Output of a DFT surrogate for materials that may not exist:

In0.875Ga0.125As0.4375P0.5625/GaAs0.75Sb0.25 on Zn0.625Cd0.375Se(001) | ML-HSE06+SOC (remark: this method failed a lab check) | ΔEc (GaAs₀.₇₅Sb₀.₂₅ relative to In₀.₈₇₅Ga₀.₁₂₅As₀.₄₃₇₅P₀.₅₆₂₅): 0.24 eV
AgCuCa₃ (R3̄) | ML-r²SCAN | electrical resistivity at 300 K: 20.9 uOhm cm
tin tungstate (SnWO₄) (Pna2₁), (110) surface plane, from the bulk band edges | ML-r²SCAN | E_vac − E_VBM: 6.08 eV
Ba₂SrCuGe₄Pd₅ (Cmcm) | ML-r²SCAN | bulk modulus B: 71 GPa